Estimates for ideal, clean interfaces

{"formula": "interface between La (001) and cubic perovskite-type SrMoO3 (110)", "xc": "estimated r2SCAN+rVV10", "remark": "this method has passed no lab check, and failed one on pairs that react", "work of separation [J/m²]": 2.32}
{"formula": "SnO (001)/K3AuO (110)", "xc": "estimated r2SCAN+rVV10", "work of separation [J/m²]": 0.26}
{"formula": "Ni3Ge (111)/BaMg2P2 (0001)", "xc": "estimated r2SCAN+rVV10", "remark": "this method failed a lab check: work of separation", "work of separation [J/m²]": 1.58}
{"formula": "I4/mcm Ta2Ni(211) on Fd-3m Si(100)", "xc": "estimated r2SCAN+rVV10", "remark": "this method failed a lab check: work of separation", "work of separation [J/m²]": 4}